Machine-learning estimates, not calculations

{"formula": "tetragonal MnPd(110)/orthorhombic TiGe2(010)", "xc": "ML-r2SCAN+rVV10", "work of separation [J/m^2]": 2.63}
{"formula": "P63/mmc V2GaC(0001) on P-3m1 Sb2Te(0001)", "xc": "ML-r2SCAN+rVV10", "work of separation [J/m^2]": 2.19}
{"formula": "tetragonal Mn3Ga(001)/orthorhombic Sr2Sn(001)", "xc": "ML-r2SCAN+rVV10", "remark": "this method failed a lab check: work of separation", "work of separation [J/m^2]": 1.46}
{"formula": "hexagonal Ti2AlC(0001)/orthorhombic PtSi(100)", "xc": "ML-r2SCAN+rVV10", "work of separation [J/m^2]": 4.45}
{"formula": "α-Al(111)/orthorhombic FeB(110)", "xc": "ML-r2SCAN+rVV10", "work of separation [J/m^2]": 2.97}
{"formula": "cubic ZrRh3(110)/cubic LaAlO3(110)", "xc": "ML-r2SCAN+rVV10", "remark": "this method failed a lab check: work of separation", "work of separation [J/m^2]": 2.2}
{"formula": "Pm-3m VTc(100) on Fm-3m CdF2(110)", "xc": "ML-r2SCAN+rVV10", "remark": "this method failed a lab check: work of separation", "work of separation [J/m^2]": 2.44}
{"formula": "cubic Laves phase HfMo2(110)/orthorhombic LaGaO3(100)", "xc": "ML-r2SCAN+rVV10", "remark": "this method failed a lab check: work of separation", "work of separation [J/m^2]": 3.14}
{"formula": "Sn(100) on B-ended YB2(0001) (aluminium diboride structure)", "xc": "ML-r2SCAN+rVV10", "remark": "this method has passed no lab check, and failed one on pairs that react", "work of separation [J/m^2]": 2.47}
{"formula": "rhombohedral Pt2Te3(0001)/cubic CeO2(111)", "xc": "ML-r2SCAN+rVV10", "remark": "this method failed a lab check: work of separation", "work of separation [J/m^2]": 0.51}
{"formula": "marcasite-type CuSe2(010)/cubic ScS(100)", "xc": "ML-r2SCAN+rVV10", "work of separation [J/m^2]": 1.22}
{"formula": "orthorhombic Ag5SbS4(110)/trigonal Ac2O3(0001)", "xc": "ML-r2SCAN+rVV10", "work of separation [J/m^2]": 0.88}